Estimates for ideal, clean interfaces

Task: estimate the surrogate r2SCAN+rVV10 result for a cubic HfB12 (111)/bcc W (111) junction.
Answer: work of separation 5.77 J/m²

Task: estimate the surrogate r2SCAN+rVV10 result for Fm-3m Ni(111) on P63/mmc AgCoO2(10-10) (remark: this method failed a lab check: work of separation).
Answer: work of separation 2 J/m²

Task: estimate the surrogate r2SCAN+rVV10 result for a cubic Mo3Ga (111)/trigonal Ge2As2Te5 (0001) junction (remark: this method failed a lab check: work of separation).
Answer: work of separation 2.86 J/m²

Task: estimate the surrogate r2SCAN+rVV10 result for an orthorhombic CaTi2O4 (001)/cubic TaC (100) junction.
Answer: work of separation 1.64 J/m²

Q: What does surrogate r2SCAN+rVV10 give for a tetragonal TiAl (001)/α-Pa (101) junction?
A: The work of separation is 3.56 J/m².

Task: estimate the surrogate r2SCAN+rVV10 result for the Pb (001)–scheelite-type CaWO4 (112) interface (remark: this method failed a lab check: a work of adhesion's change between two substrates).
Answer: work of separation 0.38 J/m²

Task: estimate the surrogate r2SCAN+rVV10 result for a cubic Ir (111)/tetragonal Hf3Ge2 (100) junction.
Answer: work of separation 4.77 J/m²

Task: estimate the surrogate r2SCAN+rVV10 result for a monoclinic Pt6Si5 (001)/cubic FeRh (111) junction.
Answer: work of separation 3.77 J/m²